ML-r2SCAN+rVV10 gives CaI₂ in Pnma a Debye temperature from the first moment of the phonon density of states of 194 K.

ML-r2SCAN predicts that SnTi₆O₁₃ in P1̄ has a Debye temperature from the first moment of the phonon density of states of 714 K.

ML-r2SCAN gives HfAl₆Si₃Ge₂N in P4/nmm a Debye temperature from the first moment of the phonon density of states of 500 K.

ML-r2SCAN+rVV10 predicts that Li₂Mg₈Si₁₂As₁₉P₃ in C2 has a Debye temperature from the first moment of the phonon density of states of 462 K.

ML-r2SCAN+U predicts that InSnTaO6 in P321 has a Debye temperature from the first moment of the phonon density of states of 709 K.

ML-r2SCAN+rVV10 gives Cs₉Rb₃Sn₂Ge₄Pb₆ in P2₁ a Debye temperature from the first moment of the phonon density of states of 139 K.

ML-r2SCAN+rVV10 predicts that Te2CO7 in Pmn21 has a Debye temperature from the first moment of the phonon density of states of 894 K.

ML-r2SCAN+U predicts that HgMn2F6 in P42/mnm has a Debye temperature from the first moment of the phonon density of states of 416 K.

ML-r2SCAN gives MgLa2O4 in Fd-3m a Debye temperature from the first moment of the phonon density of states of 526 K.

ML-r2SCAN predicts that RbMg(PO₃)F in P6̄2m has a Debye temperature from the first moment of the phonon density of states of 770 K.

ML-r2SCAN+U gives Tb2Mn(SO4)2(WO3)2 in P-1 a Debye temperature from the first moment of the phonon density of states of 823 K.

ML-r2SCAN predicts that IrPtSn in F4̄3m has a Debye temperature from the first moment of the phonon density of states of 247 K.

ML-r2SCAN gives Cu₂ZrO₄ in P1 a Debye temperature from the first moment of the phonon density of states of 638 K.

ML-r2SCAN+rVV10 predicts that CsYCdSn₄Se₇S₃ in Cmcm has a Debye temperature from the first moment of the phonon density of states of 261 K.

ML-r2SCAN gives Rb₂H₂P₂O₇ in C2/c a Debye temperature from the first moment of the phonon density of states of 1185 K.

ML-r2SCAN predicts that Fe2Sn3Sb in Fmm2 has a Debye temperature from the first moment of the phonon density of states of 248 K.

ML-r2SCAN predicts that BiMoO₄F in P2₁/c has a Debye temperature from the first moment of the phonon density of states of 629 K.

ML-r2SCAN+U predicts that NdSc₃(BO₃)₄ in R32 has a Debye temperature from the first moment of the phonon density of states of 1003 K.

ML-r2SCAN+U gives K₂FeF₅ in C2/c a Debye temperature from the first moment of the phonon density of states of 439 K.

ML-r2SCAN+rVV10 predicts that BaAgSeF in P4/nmm has a Debye temperature from the first moment of the phonon density of states of 248 K.

ML-r2SCAN+U predicts that DyCoTeS₆ in P312 has a Debye temperature from the first moment of the phonon density of states of 430 K.

ML-r2SCAN gives CaCdO₂ in Pna2₁ a Debye temperature from the first moment of the phonon density of states of 530 K.

ML-r2SCAN gives Cs2H2P2O7 in C2/c a Debye temperature from the first moment of the phonon density of states of 1177 K.

ML-r2SCAN gives Sb₃AsP₆O₂₄ in R3 a Debye temperature from the first moment of the phonon density of states of 984 K.